Machine-learning estimates, not calculations

Formula, Theory, Remark, Result
film of D0a Cu3Al(100) on triclinic CaGe2O5(010), estimated r2SCAN+rVV10, this method failed a lab check: work of separation, work of separation (WoS) 0.95 J m⁻²
film of tetragonal Hf3Si2(111) on cubic ruthenium monosilicide (110), estimated r2SCAN+rVV10, this method failed a lab check: work of separation, work of separation (WoS) 3.96 J m⁻²
film of tetragonal lanthanum oxybromide (001) on ReO3-type scandium fluoride (110), estimated r2SCAN+rVV10, -, work of separation (WoS) 0.61 J m⁻²
Os(0001) on NbB(111) (CrB structure), estimated r2SCAN+rVV10, "this method has passed no lab check, and failed one on pairs that react", interfacial cleavage energy 5.34 J m⁻²